Learned estimates of DFT results for materials that may not exist:

With ML-r2SCAN+rVV10, without spin-orbit coupling, we obtain for Sr4Pr2AlInTe10 (C2/c) an electron effective mass of 0.54 m0. With ML-DFT-r2SCAN, we obtain for a (110)-oriented Bi4Lu3YO16 surface (P2) a specific surface energy of 1.20 J m⁻².